crystal & method & remark & formation energy [eV/atom] \\
\hline
non-crystalline SiBaOxNy (Si:Ba = 68:32, O:N = 78:22) & ML-r2SCAN+rVV10 & a learned potential made the glass & -2.7 \\
non-crystalline PZrSiOxNy (P:Zr:Si = 75:13:12, O:N = 94:6) & ML-r2SCAN+rVV10 & a learned potential made the glass & -2.5 \\
amorphous Al68Zr20Hf9Si3 oxynitride with 46% N & ML-r2SCAN+rVV10 & a learned potential made the glass & -2.4 \\
non-crystalline P0.74Ti0.16Bi0.1O2.32 & ML-r2SCAN+rVV10 & a learned potential made the glass & -2.4 \\
amorphous As90Ti10 oxide & ML-r2SCAN+rVV10 & a learned potential made the glass & -1.6 \\
non-crystalline W0.51Zr0.49O2.51 & ML-r2SCAN+rVV10 & a learned potential made the glass & -2.8 \\
non-crystalline Zr0.53Ta0.36Ga0.11O2.125 & ML-r2SCAN+rVV10 & a learned potential made the glass & -3.3 \\
non-crystalline Zr0.73La0.2Y0.07O1.865 & ML-r2SCAN+rVV10 & a learned potential made the glass & -3.7 \\
non-crystalline HfLaOxNy (Hf:La = 59:41, O:N = 49:51) & ML-r2SCAN+rVV10 & a learned potential made the glass & -2.7 \\
non-crystalline In0.79W0.16Si0.05O1.765 & ML-r2SCAN+rVV10 & a learned potential made the glass & -2.0 \\
amorphous Sn33Ga32As18Hf17 oxide & ML-r2SCAN+rVV10 & a learned potential made the glass & -2.1 \\
non-crystalline As0.26Te0.44Se0.3 & ML-r2SCAN+rVV10 & a learned potential made the glass & 0.1 \\
non-crystalline Zn0.36W0.27Al0.26Mg0.11O1.67 & ML-r2SCAN+rVV10 & a learned potential made the glass & -2.4 \\
non-crystalline Ti0.52Bi0.32Ta0.16O1.92 & ML-r2SCAN+rVV10 & a learned potential made the glass & -2.7 \\
non-crystalline B0.58Mg0.24Al0.18O1.38 & ML-r2SCAN+rVV10 & a learned potential made the glass & -2.8 \\
non-crystalline Ba0.51Ge0.43As0.06 & ML-r2SCAN+rVV10 & a learned potential made the glass & -0.6 \\
non-crystalline Ta0.14B0.29N0.1H0.47 (mass density 1.733 g cm⁻³) & ML-r2SCAN+rVV10 & a learned potential made the glass & -0.3 \\
a-Co0.85Ni0.04B0.07P0.04 & ML-r²SCAN & a learned potential made the glass & 0.1 \\
non-crystalline C0.77Si0.23 (mass density 2.555 g cm⁻³) & ML-r2SCAN+rVV10 & a learned potential made the glass & 0.5 \\
amorphous Ni37Mg31Ti21P11 & ML-r²SCAN & a learned potential made the glass & -0.3 \\
non-crystalline Al0.57Hf0.23Ba0.2O1.515 & ML-r2SCAN+rVV10 & a learned potential made the glass & -3.4 \\
a-W0.5Ni0.35B0.15 & ML-r²SCAN & a learned potential made the glass & 0.1 \\
non-crystalline Ge0.37Te0.63 & ML-r2SCAN+rVV10 & a learned potential made the glass & 0.1 \\
amorphous Ba72Ge28 oxynitride with 16% N & ML-r2SCAN+rVV10 & a learned potential made the glass & -2.4 \\